Predictions of a model fitted to DFT for real and hypothetical materials (not first-principles results)

When Al₈Ti₄Mg (I4/mmm, No. 139) is calculated with ML-r2SCAN meta-GGA, the vibrational free energy (100 K) is 45.2 meV/atom.

When CoZn₂Ca₂SiO₁₂ (Cm, No. 8) is calculated with ML-r2SCAN+U, the vibrational free energy (100 K) is 72.1 meV/atom.

When Cr₂La₂O₇ (C2/m, No. 12) is calculated with ML-r2SCAN+U, the vibrational free energy (100 K) is 60.4 meV/atom.

When Zn₂KO₂I (P6₂22, No. 180) is calculated with ML-r2SCAN meta-GGA, the vibrational free energy (100 K) is 37.2 meV/atom.

When Na₃Nb₃O₁₂B₂ (P4₂/mnm, No. 136) is calculated with ML-r2SCAN meta-GGA, the vibrational free energy (100 K) is 76.8 meV/atom.

When Si₃As₄ (P4̄3m, No. 215) is calculated with ML-r2SCAN meta-GGA, the vibrational free energy (100 K) is 40.3 meV/atom.

We ran ML-r2SCAN+rVV10 on Ag₄Ga₄TeS₇ (P2/m, No. 10) and found that its vibrational free energy (100 K) is 26.8 meV/atom.

When Ag₃YS₃ (R3̄, No. 148) is calculated with ML-r2SCAN meta-GGA, the vibrational free energy (100 K) is 16.7 meV/atom.

We ran ML-r2SCAN meta-GGA on KAsF₆ (R3̄m, No. 166) and found that its vibrational free energy (100 K) is 54.3 meV/atom.

When BiPbAg₂F₈ (P1̄, No. 2) is calculated with ML-r2SCAN meta-GGA, the vibrational free energy (100 K) is 27.3 meV/atom.

When Mg₂Be₂P₃ (C2/m, No. 12) is calculated with ML-r2SCAN+rVV10, the vibrational free energy (100 K) is 56.4 meV/atom.

When Fe₂PbOS₂ (P2₁/m, No. 11) is calculated with ML-r2SCAN meta-GGA, the vibrational free energy (100 K) is 33.5 meV/atom.